Estimates for ideal, clean interfaces

1. Al(111) on MoN-ended MoN(11−20) (δ-MoN structure): estimated r²SCAN+rVV10 (remark: this method has passed no lab check, and failed one on pairs that react) work of separation 3.2 J/m²
2. WC(10-10)/TiRe(100) junction: estimated r²SCAN+rVV10 work of separation 5.88 J/m²
3. Cr(111)/CaMg₂Bi₂(10-11) junction: estimated r²SCAN+rVV10 (remark: this method failed a lab check: work of separation) work of separation 1.44 J/m²
4. I4/mmm HfH2(112) on Pm-3m ZrRu(100): estimated r²SCAN+rVV10 work of separation 4.05 J/m²
5. Fm-3m InTe(111) on Fddd TiGe2(111): estimated r²SCAN+rVV10 work of separation 0.98 J/m²
6. C2221 Y3TaO7(110) on R-3m Bi2GeTe4(0001): estimated r²SCAN+rVV10 work of separation 0.36 J/m²
7. Fm-3m Pd(110) on R-3m CsICl2(01-12): estimated r²SCAN+rVV10 (remark: this method failed a lab check: work of separation) work of separation 1.23 J/m²
8. CaCN₂(01-12)/CdF₂(110) junction: estimated r²SCAN+rVV10 work of separation 1.5 J/m²
9. SiO₂(100) [I-42d]/WO₃(001) junction: estimated r²SCAN+rVV10 work of separation 1.47 J/m²
10. BaSe(100)/SmSF(001) junction: estimated r²SCAN+rVV10 work of separation 0.31 J/m²
11. Pb(111)/Si-ended X1 oxyorthosilicate-type La₂SiO₅(010): estimated r²SCAN+rVV10 (remark: this method failed a lab check: a work of adhesion's change between two substrates) work of separation 0.44 J/m²
12. Cmcm Zr3AlN(001) on P63/mmc YSF(0001): estimated r²SCAN+rVV10 (remark: this method failed a lab check: work of separation) work of separation 1.24 J/m²
13. YCu₅(10-10)/ZrB₁₂(100) junction: estimated r²SCAN+rVV10 work of separation 3.57 J/m²
14. R-3m NiBr2(0001) on Fddd Sc2S3(001): estimated r²SCAN+rVV10 work of separation 0.28 J/m²
15. Hf₅Te₄(110)/LaRh₂(110) junction: estimated r²SCAN+rVV10 work of separation 2.54 J/m²
16. ThIr₅(10-10)/Te₃SeO₈(001) junction: estimated r²SCAN+rVV10 (remark: this method failed a lab check: work of separation) work of separation 2.04 J/m²
17. P63/mmc Zr(10-10) on P63/mmc Ru(0001): estimated r²SCAN+rVV10 work of separation 4.93 J/m²
18. Pmmn CuTe(001) on P63/mmc Mg(0001): estimated r²SCAN+rVV10 work of separation 0.61 J/m²
19. P3112 V6C5(0001) on Fm-3m ScS(100): estimated r²SCAN+rVV10 work of separation 2.03 J/m²
20. Ni₃Sn₄(100)/β-MoTe₂(001) junction: estimated r²SCAN+rVV10 work of separation 1.04 J/m²
21. TiO₂(112) [I4₁/amd]/LiBr(100) junction: estimated r²SCAN+rVV10 work of separation 0.68 J/m²
22. P-3m1 Ta2C(01-11) on Pmmn Cu3Sn(001): estimated r²SCAN+rVV10 work of separation 2.78 J/m²
23. Pt(100)/AgCd₂GaS₄(010) junction: estimated r²SCAN+rVV10 (remark: this method failed a lab check: work of separation) work of separation 1.9 J/m²
24. CaPdF₆(10-11)/KErS₂(0001) junction: estimated r²SCAN+rVV10 work of separation 1.17 J/m²
25. Na₃P(10-10)/Na₃As(0001) junction: estimated r²SCAN+rVV10 work of separation 0.71 J/m²
26. Cu(110)/Ge₂As₂Te₅(0001) junction: estimated r²SCAN+rVV10 (remark: this method failed a lab check: work of separation) work of separation 1.46 J/m²
27. Pbcn W2C(010) on P4/mmm FePd(001): estimated r²SCAN+rVV10 work of separation 5.14 J/m²
28. Ti₂O(01-11)/KCuO₂(110) junction: estimated r²SCAN+rVV10 (remark: this method failed a lab check: work of separation) work of separation 4.65 J/m²
29. Im-3m Na(100) on Fm-3m SrO(100): estimated r²SCAN+rVV10 (remark: this method failed a lab check: work of separation) work of separation 0.37 J/m²
30. P42/mnm Bi2MgO6(110) on C2/m MgV2O6(001): estimated r²SCAN+rVV10 work of separation 0.96 J/m²
31. P-6m2 WC(10-11) on Cmce Ga(100): estimated r²SCAN+rVV10 work of separation 2.99 J/m²
32. HfSe₃(10-1)/Sr₂GeSe₄(100) junction: estimated r²SCAN+rVV10 work of separation 0.41 J/m²